ML-DFT-r2SCAN predicts that VMnCa<sub>5</sub>P<sub>6</sub> [Cmc2<sub>1</sub>, No. 36] has a minimum lattice thermal conductivity of 0.86 W/(m K).